Machine-learning estimates for known or invented materials:

ML-r²SCAN predicts that a (0001)-oriented Pt$_6$AuIn surface (P31m) has a r²SCAN ΔE$_{ads}$(H) of -0.5 eV.